Neural-network predictions for real and hypothetical materials:

Ta2Co/InAlAs2(001) Schottky contact | ML-r2SCAN with HSE06 band edges (remark: this method failed a lab check) | φ_Bn: 0.7 eV
ScPd2Ga/3C-SiC(100) Schottky contact | ML-r2SCAN with HSE06 band edges (remark: this method failed a lab check) | φ_Bn: 0.5 eV
AuGa on 3C-SiC(001) | ML-r2SCAN with HSE06 band edges (remark: this method failed a lab check) | φ_Bn: 0.4 eV
Hf2Ga3/Si(111) Schottky contact | ML-r2SCAN with HSE06 band edges (remark: this method failed a lab check) | φ_Bn: 0.4 eV
Nb3Rh/InGaAs2(001) Schottky contact | ML-r2SCAN with HSE06 band edges (remark: this method failed a lab check) | φ_Bn: -0.1 eV
CrB on GaP(110) | ML-r2SCAN with HSE06 band edges (remark: this method failed a lab check) | φ_Bn: 1.1 eV
YRh2/Ge(100) Schottky contact | ML-r2SCAN with HSE06 band edges (remark: this method failed a lab check) | φ_Bn: 0.4 eV
K on 6H-SiC(0001) | ML-r2SCAN with HSE06 band edges (remark: this method failed a lab check) | φ_Bn: 0.7 eV
VPt3/Cd2SeTe(001) Schottky contact | ML-r2SCAN with HSE06 band edges (remark: this method failed a lab check) | φ_Bn: 0.2 eV
Be5Au/AlGaAs2(001) Schottky contact | ML-r2SCAN with HSE06 band edges (remark: this method failed a lab check) | φ_Bn: 0.9 eV
HfZn2/Ge(100) Schottky contact | ML-r2SCAN with HSE06 band edges (remark: this method failed a lab check) | φ_Bn: 0.4 eV
InBi/ZnO(10-10) Schottky contact | ML-r2SCAN with HSE06 band edges (remark: this method failed a lab check) | φ_Bn: 0.0 eV
TiGa3/Ge(100) Schottky contact | ML-r2SCAN with HSE06 band edges (remark: this method failed a lab check) | φ_Bn: 0.5 eV
TaMoN/4H-SiC(000-1) Schottky contact | ML-r2SCAN with HSE06 band edges (remark: this method failed a lab check) | φ_Bn: 1.3 eV
Ni/AlGaN2(000-1) Schottky contact | ML-r2SCAN with HSE06 band edges (remark: this method failed a lab check) | φ_Bn: 2.2 eV
CoGa3/SiGe(110) Schottky contact | ML-r2SCAN with HSE06 band edges (remark: this method failed a lab check) | φ_Bn: 0.7 eV